{"compound": "thallium(III) selenide (Tl2Se3)", "space_group": "C2/c", "system": "(10-1) facet, from the bulk band edges", "method": "ML-DFT-HSE06", "ionization energy [eV]": 4.88}
{"compound": "LaCrF6(110) surface", "space_group": "Fm-3m", "system": "from the bulk band edges", "method": "ML-DFT-HSE06", "ionization energy [eV]": 8.95}
{"compound": "CsDy(SO4)2·H2O(001) surface", "space_group": "P2_1/c", "system": "from the bulk band edges", "method": "ML-DFT-HSE06", "remark": "4f levels left out", "ionization energy [eV]": 8.46}
{"compound": "tantalum dioxide (TaO2)", "space_group": "Pca2_1", "system": "(201) facet, from the bulk band edges", "method": "ML-r2SCAN+U", "ionization energy [eV]": 4.29}
{"compound": "lithium thiogallate (LiGaS2)", "space_group": "I-42d", "system": "(110) facet, from the bulk band edges", "method": "ML-DFT-r2SCAN", "ionization energy [eV]": 6.61}
{"compound": "BaYGa3O7(131) surface", "space_group": "Cmm2", "system": "from the bulk band edges", "method": "ML-DFT-HSE06", "ionization energy [eV]": 7.52}
{"compound": "HgMg2Se3", "space_group": "Cc", "system": "(110) surface, from the bulk band edges", "method": "ML-r2SCAN+rVV10", "ionization energy [eV]": 6.26}
{"compound": "CaTi2O5", "space_group": "Cmcm", "system": "(041) surface, from the bulk band edges", "method": "ML-r2SCAN+U", "ionization energy [eV]": 6.52}
{"compound": "scandium disilicate (Sc2Si2O7)", "space_group": "P4_32_12", "system": "(101) facet, from the bulk band edges", "method": "ML-DFT-r2SCAN", "ionization energy [eV]": 7.99}
{"compound": "ZnBr2·2H2O(010) surface", "space_group": "Immm", "system": "from the bulk band edges", "method": "ML-r2SCAN+rVV10", "ionization energy [eV]": 7.12}
{"compound": "MgSnAsP(102) surface", "space_group": "I2_12_12_1", "system": "from the bulk band edges", "method": "ML-DFT-r2SCAN", "ionization energy [eV]": 5.42}
{"compound": "HgZn4BeTe6(100) surface", "space_group": "Cm", "system": "from the bulk band edges", "method": "ML-DFT-HSE06", "ionization energy [eV]": 5.41}
{"compound": "Mg4P6N12Se(100) surface", "space_group": "I-43m", "system": "from the bulk band edges", "method": "ML-DFT-HSE06", "ionization energy [eV]": 6.91}
{"compound": "Ba2VS4(010) surface", "space_group": "P2_1/m", "system": "from the bulk band edges", "method": "ML-DFT-HSE06", "ionization energy [eV]": 5.22}
{"compound": "HgTaO3F(11-1) surface", "space_group": "P2_1/c", "system": "from the bulk band edges", "method": "ML-DFT-HSE06", "ionization energy [eV]": 8.58}
{"compound": "Sr2Fe3O8", "space_group": "P-1", "system": "(-211) surface, from the bulk band edges", "method": "ML-r2SCAN+U", "ionization energy [eV]": 5.71}
{"compound": "Ba2Mg2TiP4", "space_group": "P42/mcm", "system": "(101) surface, from the bulk band edges", "method": "ML-DFT-HSE06", "ionization energy [eV]": 4.10}
{"compound": "double perovskite Ca2AlNbO6(001) surface", "system": "from the bulk band edges", "method": "ML-DFT-r2SCAN", "ionization energy [eV]": 5.56}
{"compound": "Rb4SrGd2ThO8", "space_group": "C2/m", "system": "(310) surface, from the bulk band edges", "method": "ML-r2SCAN+rVV10", "ionization energy [eV]": 3.63}
{"compound": "scandium tantalate (ScTaO4)", "space_group": "P2/c", "system": "(011) facet, from the bulk band edges", "method": "ML-DFT-r2SCAN", "ionization energy [eV]": 6.36}
{"compound": "barium metatantalate (BaTa2O6)", "space_group": "C2/m", "system": "(20-1) facet, from the bulk band edges", "method": "ML-DFT-HSE06", "ionization energy [eV]": 8.42}
{"compound": "Gd24Ga8O47(10-2) surface", "space_group": "Pm", "system": "from the bulk band edges", "method": "ML-DFT-r2SCAN", "ionization energy [eV]": 4.59}
{"compound": "Rb2NaInO3(201) surface", "space_group": "Cmme", "system": "from the bulk band edges", "method": "ML-DFT-HSE06", "ionization energy [eV]": 4.30}
{"compound": "C2H7GdO8S(10-1) surface", "space_group": "P-1", "system": "from the bulk band edges", "method": "ML-DFT-HSE06", "ionization energy [eV]": 8.18}